compound & space group & case & method & result \\
\hline
La2Pt7Al12 & Cmme & - & ML-r2SCAN & stiffness matrix element C$_{33}$ 221 GPa \\
Y$_2$SnS$_4$ & P2$_1$/m, No. 11 & - & ML-r2SCAN+rVV10 & predicted lowest direct bandgap 1.51 eV \\
BaAg$_2$Al$_3$ & Cmcm, No. 63 & - & ML-r2SCAN & stiffness matrix element C$_{44}$ 44.6 GPa \\
GdAc15O24 & C2 & at 300 K & ML-r2SCAN & anharmonic phonon line width in % of frequency (heat-capacity-weighted average) 2.20 \\
Ge$_6$H$_4$N$_3$NaO$_3$S & P2$_1$/c, No. 14 & - & ML-r2SCAN+rVV10 & stiffness matrix element C$_{66}$ 12.5 GPa \\
Na$_2$Cu$_2$Ge$_4$O$_{11}$ & P$\bar{1}$, No. 2 & - & ML-HSE06 & electronic polarizability 23.2 Å³ per formula unit \\
V8SnTe6Pd3Se18 & Cm & - & ML-r2SCAN+U & maximum phonon gap 16 cm-1 \\
RbLi2BO3 & Cm & - & ML-r2SCAN & predicted dE_g^dir/d ln V -6.28 eV \\
La$_3$YIn$_3$BN$_8$ & P2$_1$/c, No. 14 & - & ML-r2SCAN & splitting between the lowest and second-lowest conduction bands 0.25 eV \\
Mg$_5$In$_6$Sn & Immm, No. 71 & - & ML-r2SCAN & spin-orbit-corrected formation energy per atom -0.09 eV/atom \\
Rb2LiAl3Ga13Sb17 & Ibam & - & ML-r2SCAN+rVV10 shifted to the HSE06 gap & refractive index n (λ = 589 nm) 4.50 \\
TlSeBr$_3$ & C2, No. 5 & - & ML-r2SCAN+rVV10 shifted to the HSE06 gap & long-wavelength birefringence 0.38 \\
Ge2Ir3Au4 & P4mm & - & ML-r2SCAN & incompressibility K 179 GPa \\
Bi6Sb2Te3Se6O4 & I213 & - & ML-HSE06 & predicted lowest direct bandgap 1.01 eV \\
C$_{11}$H$_9$NpN$_2$O$_7$ & P$\bar{1}$, No. 2 & - & ML-r2SCAN+rVV10 & energy separation to the next valence band of the same spin 0.029 eV \\
BaCoPtO$_4$ & P1, No. 1 & - & ML-r2SCAN+U & Weiss temperature -5 K \\
barium indium oxide & C2/m, No. 12 & calculated at 300 K & ML-r2SCAN & lattice thermal conductivity κ$_L$ 3.11 W/mK \\
Pd$_2$AuSn$_2$ & C2/m, No. 12 & neutral tin-site vacancy (V$_{Sn}$), under tin-rich conditions & ML-r2SCAN & defect formation energy (no ionic relaxation) 1.73 eV \\
Ba$_2$ScCoO$_5$ & Cmc2$_1$, No. 36 & - & ML-r2SCAN & vibrational free energy F$_{vib}$ at T = 600 K -91 meV per atom \\
PPd5Bi6 & Cmmm & - & ML-r2SCAN & E$_{coh}$ per atom 3.34 eV/atom \\
Nb$_3$Mn$_2$Au & P4/mmm, No. 123 & - & ML-r2SCAN & imaginary part of the dielectric constant due to interband transitions at 3 eV 19.3 \\
CaSn$_3$O$_4$ & Pm$\bar{3}$m, No. 221 & - & ML-DD-r2SCANH & energy by which the lowest direct gap exceeds the band gap with the DD-r2SCANH functional 0.038 eV \\
Sr$_2$RhIrN$_2$ & Pmmm, No. 47 & - & ML-r2SCAN & stiffness matrix element C$_{66}$ 26.1 GPa \\
Y$_3$ScO$_6$ & R$\bar{3}$, No. 148 & scandium self-interstitial (Sc$_{i}$) & ML-r2SCAN, against HSE06's band edges & energy separation between the deepest defect level and the nearest band edge 1.96 eV \\
Na$_3$O$_2$F$_5$ & Immm, No. 71 & calculated at 300 K & ML-r2SCAN+U & median group velocity v$_g$ of the heat carriers 2.43 km/s \\
ordered W$_{0.5}$Mo$_{0.5}$C & Imm2, No. 44 & - & ML-r2SCAN & d ln M/d ln V 4.70 \\
Gd8Ni3PTe3 & R-3m & - & ML-r2SCAN+rVV10 & small-sphere absorption in water over the 400–700 nm range 15.5 μm²/μm³ \\
Ba3Sc5Ti10N18 & Pm & - & ML-r2SCAN & ρλ figure of merit along the worst transport axis 110 ×10⁻¹⁶ Ω m² \\
ordered In$_{0.2}$Ga$_{0.8}$Sb & Imm2, No. 44 & - & ML-r2SCAN+rVV10 and r2SCAN & magnitude of the hydrostatic piezoelectric coefficient d$_h$ 0.16 pC/N \\
ordered Mg$_{0.5}$Hg$_{0.5}$ZrAs$_2$ & I$\bar{4}$, No. 82 & - & ML-r2SCAN+rVV10 & Debye temperature (Θ$_D$) 244 K \\
CsMoF$_6$ & P$\bar{1}$, No. 2 & - & ML-r2SCAN+U & Weiss temperature 0 K \\
CaInGa$_6$ & Pmm2, No. 25 & - & ML-r2SCAN & incompressibility K 53 GPa \\